Q: What does ML-r²SCAN give for Cu6Fe3Nb3Ru3Si2Zn7 in P-62m?
A: The modulus of elasticity in shear is 66 GPa.